Estimates, from a fitted model

# ML-estimated volume per atom [Å³]
Mn4Ge7 = 14.87
Ba3.9Sr0.1GaN3O = 21.9
Bi2W3O12 [P21/c, no. 14] = 13.70
Rb3Gd3Be2Zn5Te13 = 31.5
LiYTi2N4 = 11.42
Cs3Ba4Pt3O9F5 = 18.82
CeMn2SiGe = 17.72
Mn2Ni5V4H2O18 = 10.98
KPrGeS4 = 26.0
LaGa = 27.9
Ba3AlRhO6 = 15.26
BaHo2MnO5 = 14.21
Rb4Fe2Re3O12 = 16.42
MgBiAg2 = 21.0
Ni(SbH6)2 = 11.89
KBa4Al2B8Br3O18 [P42nm] = 14.50